# Estimates from a network trained on simulations for possibly hypothetical materials

## glassy barium-arsenic-antimony (35 at.% Ba, 31 at.% As and 34 at.% Sb)
ML-r2SCAN+rVV10 results
remark: a learned potential made the glass
mass density: 5.36 g/cc

## glassy tin-arsenic-tellurium (18 at.% Sn, 18 at.% As and 64 at.% Te)
ML-r2SCAN+rVV10 results
remark: a learned potential made the glass
mass density: 5.78 g/cc

## glassy germanium-tellurium-selenium (18 at.% Ge, 76 at.% Te and 6 at.% Se)
ML-r2SCAN+rVV10 results
remark: a learned potential made the glass
mass density: 5.39 g/cc

## amorphous Al75Si25 oxynitride with 35% N
ML-r2SCAN+rVV10 results
remark: a learned potential made the glass
mass density: 3.04 g/cc